{"formula": "Zn3Sr4Ta2O12", "sg": "C2/c", "xc": "ML-HSE06", "estimated band gap [eV]": 4.7}
{"formula": "cubic MgCu4Ge", "sg": "F-43m, cubic", "case": "(111) surface", "xc": "ML-BEEF-vdW, on RPBE's structures", "BEEF-vdW hydrogen adsorption energy E_ads [eV]": -0.5}